- thallous perrhenate (Pbcn): ML-r²SCAN+rVV10 bulk modulus B 25 GPa
- GaAs/In0.3125Al0.6875As0.3125P0.6875 heterojunction (substrate: AlAs0.3125P0.6875(001)): ML-HSE06 with spin–orbit coupling (remark: this method failed a lab check) conduction band lineup (In0.3125Al0.6875As0.3125P0.6875 measured from GaAs) -0.2 eV
- La5O2NS4 (C2/m), Pd_i, in the growth that favours it most: ML-r²SCAN with HSE06 band edges (remark: further charges may be stable) midgap formation energy 1.7 eV
- CaRuSbO6 (R-3c): ML-r2SCAN (remark: without LO-TO splitting) highest phonon wavenumber at q = 0 (without LO–TO splitting) 709 1/cm
- MnTi3(PO4)6 (R3): ML-r²SCAN+U formation enthalpy -2.6 eV/atom
- Cs2Rb2Sc4SnO10 (P4mm), (111) surface, from the bulk band edges: ML-HSE06 E_vac − E_VBM 4.8 eV
- monolayer MoSSe (S side down) supported on Rh(111): ML-r²SCAN+rVV10 unrelaxed work of adhesion 1.6 J/m2
- BaSrGa4O8(010) surface (Pbam), from the bulk band edges: ML-HSE06 E_vac − E_VBM 7.0 eV
- amorphous Sc76Hf24 oxide: ML-r²SCAN+rVV10 (remark: a learned potential made the glass) energy of formation -3.8 eV/atom
- LaScCdS4 (Fd-3m): ML-r²SCAN+rVV10 shear modulus μ 18 GPa
- Cs2ReBr6 (R-3): ML-HSE06 estimated bandgap energy 2.8 eV
- V3W5Cu2 (P21/m): ML-r2SCAN formation enthalpy 0.0 eV/atom